Estimates, from a fitted model

Columns: ML-estimated characteristic Debye temperature [K]; ML-estimated Young's modulus E [GPa]; ML-estimated highest phonon frequency [cm^-1]; ML-estimated volume modulus [GPa]; ML-estimated volume per atom [Å^3]
Nb3TmS6 | 370 137 419 100 19.13
SnInSc4 | 312 105 258 72 22.9
GePt5 | 215 156 215 250 15.03
Ge5Co2 | 404 177 307 130 14.96
Be0.8Cr1.2SiO4 | 709 216 1044 160 9.91
KMn2S2 | 256 43.7 321 32 22.4
PrB2Rh2 | 326 161 657 160 14.43
Ca0.7Eu0.3Au1.86P2 | 210 87 383 90 19.40
FeMnTe2 | 176 45.6 226 30 24.2
Sn5Re3Ce2 [P4/mnc, #128] | 226 129 240 110 22.2
Hg12Ga2Mg5Te20 | 149 36.6 271 39 32.7
BiFeS [P213, #198] | 288 128 350 78 18.92
BaGeS2 | 224 46.1 335 36 27.1
Sc2ZrSn2 | 310 122 261 80 22.7
LaBiSTeO | 195 66 443 53 25.1
Cd0.26Hf0.8Se0.2Te0.74 | 208 94 203 76 24.3